Calculated results with some random noise added

Compound & Space group & Case & Theory & Remark & Result \\
\hline
monoclinic HfO2 & P21/c & single O interstitial with the Si-on-Hf substitution as its nearest neighbour & approximate HSE06 & - & energy gain upon Si_Hf(0) + O_i(0) → Si_Hf–O_i(0) 0.84 eV \\
4H-SiC & P63mc & P in place of one Si atom next to the Si vacancy & approximate HSE06 & P_Si–v_Si can rearrange into a lower defect; v_Si can rearrange into a lower defect & binding energy (positive if they attract) (between neutral defects) 2.6 eV \\
beta-Si3N4 & P63/m & single P atom replacing Si immediately neighbouring the C-on-N substitution & approximate HSE06 & some electrons of C_N–P_Si(-4) may be the host's own; C_N–P_Si(-4) may not be converged & transition level above valence band (-2/-4) 5.12 eV \\
monoclinic ZrO2 & - & Nb_Zr-V_Zr complex & approximate HSE06 & v_Zr can rearrange into a lower defect & energy lowering upon pairing, Nb_Zr(0) + v_Zr(-4) → Nb_Zr–v_Zr(-4) 0.41 eV \\